Estimated by a model fitted to DFT

Within ML-estimated r2SCAN+rVV10, Pnma TiSi(110) on P63/mmc Ti2GaN(0001) is found to have a work of separation (WoS) of 3.9 J/m2.